ML-r2SCAN with HSE06 band edges predicts that the Y_{Bi} defect in BiMgVO5 (P21/c, #14) (remark: further charges may be stable) has a (+1/0) CTL above the VBM of 0.72 eV.
an ML model of a dielectric-dependent hybrid with spin–orbit coupling predicts that β-AlIn0.5Ga0.5O3/β-Al2O3 on β-In0.5Ga1.5O3(−201) (remark: this method failed a lab check) has a VBO (β-AlIn0.5Ga0.5O3 relative to β-Al2O3) of 0.44 eV.
ML-HSE predicts that the C_{As} defect in As2S3 (P-1, #2) (remark: further charges may be stable) has a (0/-1) CTL above the VBM of 0.93 eV.
ML-r2SCAN+rVV10 on a learned potential's paths predicts that vacancy-mediated selenium self-diffusion in Y2TeSeS (Immm, #71) (ion charge: 1, path: the easiest) has an activation barrier for hopping of 1.55 eV.
ML-r2SCAN+rVV10 predicts that CsInSb4 (C2/c, #15) has a hole eff. mass of 0.57 m₀.
ML-HSE06 with spin–orbit coupling predicts that the InxGa1−xP (x = 0.5625)–GaAs1−xPx (x = 0.125) heterointerface grown on InP(001) (remark: this method failed a lab check) has a CBO (GaAs0.875P0.125 relative to In0.5625Ga0.4375P) of -0.18 eV.
ML-r2SCAN on a learned potential's paths gives vacancy-mediated palladium self-diffusion in Pd3Au (Pm-3m, #221) (path: the easiest) an activation barrier for hopping of 0.96 eV.
ML-r2SCAN+rVV10 predicts that Ag2CdSnS4 (I-4, #82) has a shear modulus of 12.4 GPa.
ML-HSE06 with spin–orbit coupling predicts that In0.1875Ga0.8125N/Al0.9375Ga0.0625N on GaN(10−10) (remark: this method failed a lab check) has a CBO (Al0.9375Ga0.0625N relative to In0.1875Ga0.8125N) of 1.51 eV.
ML-r²SCAN predicts that Si as a dilute alloying solute in Al (P4132, #213) has a solution energy relative to the elemental solute of 0.62 eV.
ML-r2SCAN+rVV10 gives Ba2P (Cmce, #64) a ħω_p of 1.36 eV.
ML-r²SCAN gives Ru solute in Au at 850 K a Gibbs energy of GB segregation of -0.11 eV.